Predictions of a model fitted to DFT for real and hypothetical materials

At the ML-DFT-r2SCAN level, the (01-1) surface of ZrCr5P3 (P-1) shows an adsorption energy of NH3 by r2SCAN of -1.32 eV. According to an ML model of the study of adsorption in HSE06+D4 (starting from r2SCAN's structures), the (10-1) surface of YTi4N6 (C2/m) has an adsorption energy of H by HSE06+D4 of -0.58 eV. According to ML-RPBE, NiAgBe2(110) (Fm-3m) has an adsorption energy of H by RPBE of -0.33 eV. According to an ML model of the study of adsorption in HSE06+D4 (starting from r2SCAN's structures), CrPdMoO7(10-1) (P-1) has an adsorption energy of H by HSE06+D4 of -1.58 eV. At the ML-RPBE level, Nb4Cu5SnGeC3(112) (P4/mmm) shows an adsorption energy of O by RPBE of -1.00 eV. According to an ML model of the study of adsorption in HSE06 (starting from r2SCAN's structures), Zn2Pd5Si(201) (Pbam) has an adsorption energy of OH by HSE06 of -0.18 eV. At the ML-RPBE level, Mg17Ti6Al15Mo3(100) (Pmma) shows an adsorption energy of OH by RPBE of -1.62 eV. According to ML-DFT-r2SCAN, Na2TeCl6(001) (P21) has an adsorption energy of O by r2SCAN of 2.51 eV. According to an ML model of the study of adsorption in HSE06+D4 (starting from r2SCAN's structures), the (10-14) surface of BaHfSb2 (R-3m) has an adsorption energy of CO by HSE06+D4 of -0.87 eV. According to ML-RPBE, Heusler ErPd2In(110) has an adsorption energy of Cl by RPBE of -1.86 eV. According to ML-RPBE, Pt2PdCu(112) (I4/mmm) has an adsorption energy of H by RPBE of -0.42 eV. At the ML model of the study of adsorption in HSE06+D4 (starting from r2SCAN+rVV10's structures) level, the (112) surface of NdIr2P2 (I4/mmm) shows an adsorption energy of O by HSE06+D4 of -0.13 eV. According to ML-RPBE, ScSb2(20-1) (C2/m) has an adsorption energy of O by RPBE of -0.52 eV. According to ML-DFT-r2SCAN, Li2IrSi3(10-12) (P63/mmc) has an adsorption energy of F by r2SCAN of -2.02 eV. According to ML-RPBE, Mo2MnB2(201) (P4/mbm) has an adsorption energy of N by RPBE of -1.04 eV. According to ML-RPBE, the (10-14) surface of In2GeTe (R-3m) has an adsorption energy of OH by RPBE of 0.17 eV. At the ML-DFT-r2SCAN level, the (121) surface of RbW2O5 (Pnma) shows an adsorption energy of CO by r2SCAN of -1.07 eV. At the ML-RPBE level, LaAuIn(10-12) (P63mc) shows an adsorption energy of H by RPBE of -0.37 eV. According to ML-RPBE, the (131) surface of Hf3ScIr2 (Cmmm) has an adsorption energy of Cl by RPBE of -2.47 eV. According to an ML model of the study of adsorption in HSE06+D4 (starting from r2SCAN's structures), TiSiP(103) (P4/nmm) has an adsorption energy of Cl by HSE06+D4 of -1.72 eV. At the ML model of the study of adsorption in HSE06 (starting from r2SCAN's structures) level, Ni3Pt6InSn2Rb6(001) (Cmcm) shows an adsorption energy of H by HSE06 of -0.53 eV. At the ML-DFT-r2SCAN level, Sc5Al4(10-10) (P63/mcm) shows an adsorption energy of S by r2SCAN of -3.88 eV. At the ML-RPBE level, Pa2TeO8(11-2) (C2/m) shows an adsorption energy of N by RPBE of 2.17 eV. At the ML model of the study of adsorption in HSE06+D4 (starting from r2SCAN's structures) level, Cs2NiO2(110) (I4/mmm) shows an adsorption energy of H by HSE06+D4 of -0.55 eV. According to ML-DFT-r2SCAN, YSc3C3(11-3) (Pc) has an adsorption energy of N by r2SCAN of -2.30 eV. At the ML-DFT-r2SCAN level, NbRhIrGa(116) (I-4m2) shows an adsorption energy of F by r2SCAN of -1.63 eV. At the ML-DFT-r2SCAN level, Sc3Bi4(100) (I-43m) shows an adsorption energy of H by r2SCAN of 0.01 eV. According to ML-DFT-r2SCAN, Sc4ZrAu5(100) (Pmmm) has an adsorption energy of N by r2SCAN of -2.41 eV. At the ML model of the study of adsorption in HSE06+D4 (starting from r2SCAN's structures) level, La3NS3(100) (Pnma) shows an adsorption energy of CO by HSE06+D4 of -0.61 eV. According to ML-RPBE, the (100) surface of Ba4Sb2O (I-42d) has an adsorption energy of N by RPBE of 1.07 eV. At the ML-RPBE level, the (010) surface of C12H24N6O6S4 (P-1) shows an adsorption energy of CO by RPBE of -0.04 eV. According to an ML model of the study of adsorption in HSE06 (starting from r2SCAN's structures), Co2Nb2Ge(0001) (P3m1) has an adsorption energy of O by HSE06 of -1.62 eV.